Properties predicted by machine learning for real and hypothetical materials:

- orthorhombic Th3C4As (I222, no. 23), paired Th-on-As and As-on-Th antisites, charge: 0: ML-r²SCAN E_f (close antisite pair) 6.0 eV
- TiIr (P4/mmm), Ir and Ti on each other's sites, charge: 0: ML-r²SCAN E_f (close antisite pair) 1.9 eV
- Ba2LaZn4Si4 (Immm), Si and Zn on each other's sites, charge: 0: ML-r²SCAN E_f (close antisite pair) 0.0 eV
- AlGe2P (Pmm2), Al and Ge on each other's sites, charge: 0: ML-r²SCAN E_f (close antisite pair) 0.9 eV
- orthorhombic NdAlBi2 (Cmcm, no. 63), paired Bi-on-Nd and Nd-on-Bi antisites, charge: 0: ML-r2SCAN+rVV10 E_f (close antisite pair) 2.5 eV
- tetragonal neodymium oxytelluride (I4/mmm, no. 139), paired Nd-on-Te and Te-on-Nd antisites, charge: 0: ML-r²SCAN E_f (close antisite pair) 11.4 eV
- AsSe6IF6 (P2/c), Se and As on each other's sites, charge: 0: ML-r²SCAN E_f (close antisite pair) 3.5 eV
- orthorhombic Mg4GaSbO8 (Cmmm, no. 65), paired Ga-on-Sb and Sb-on-Ga antisites, charge: 0: ML-r²SCAN E_f (close antisite pair) 0.8 eV
- tetragonal Y3Co5B2 (P4/mbm, no. 127), paired Y-on-B and B-on-Y antisites, charge: 0: ML-r²SCAN E_f (close antisite pair) 3.9 eV
- Cl2AsS2 (C2/m), As and Cl on each other's sites, charge: 0: ML-r2SCAN+rVV10 E_f (close antisite pair) 2.0 eV
- hexagonal Ta13N15 (P-6m2, no. 187), paired N-on-Ta and Ta-on-N antisites, charge: 0: ML-r²SCAN E_f (close antisite pair) 9.2 eV
- cubic Sr4RhAl (F-43m, no. 216), paired Al-on-Rh and Rh-on-Al antisites, charge: 0: ML-r²SCAN E_f (close antisite pair) 1.0 eV
- Zr14AuS2 (R-3), Au and Zr on each other's sites, charge: 0: ML-r²SCAN E_f (close antisite pair) 1.1 eV
- tetragonal Mn5CrGa2Co8 (P4/mmm, no. 123), paired Ga-on-Mn and Mn-on-Ga antisites, charge: 0: ML-r²SCAN E_f (close antisite pair) 0.1 eV
- Sr3Ag4Ge2 (C2/m), Ag and Sr on each other's sites, charge: 0: ML-r²SCAN E_f (close antisite pair) 1.9 eV
- cubic SrCd7Se8 (F-43m, no. 216), paired Sr-on-Cd and Cd-on-Sr antisites, charge: 0: ML-r²SCAN E_f (close antisite pair) 0.9 eV
- rhombohedral Co3SbO6 (R-3, no. 148), paired Co-on-Sb and Sb-on-Co antisites, charge: 0: ML-r²SCAN E_f (close antisite pair) 1.5 eV
- cubic Ta2Ir6B (Fm-3m, no. 225), paired Ta-on-Ir and Ir-on-Ta antisites, charge: 0: ML-r²SCAN E_f (close antisite pair) 2.6 eV
- Zn4ScGaO7 (P63/mmc), Ga and Zn on each other's sites, charge: 0: ML-r²SCAN E_f (close antisite pair) -0.2 eV
- tetragonal Cd4BeS5 (I-4, no. 82), paired Be-on-S and S-on-Be antisites, charge: 0: ML-r²SCAN E_f (close antisite pair) 5.8 eV
- triclinic C8H6N2O2 (P-1, no. 2), paired H-on-N and N-on-H antisites, charge: 0: ML-r²SCAN E_f (close antisite pair) 1.0 eV
- cubic CaNiIn (F-43m, no. 216), paired Ni-on-In and In-on-Ni antisites, charge: 0: ML-r2SCAN+rVV10 E_f (close antisite pair) 1.4 eV
- monoclinic nickel pyroarsenate (P21/c, no. 14), paired Ni-on-As and As-on-Ni antisites, charge: 0: ML-r2SCAN+U E_f (close antisite pair) 3.6 eV
- trigonal CoAs2O6 (P-31m, no. 162), paired As-on-Co and Co-on-As antisites, charge: 0: ML-r²SCAN E_f (close antisite pair) 4.6 eV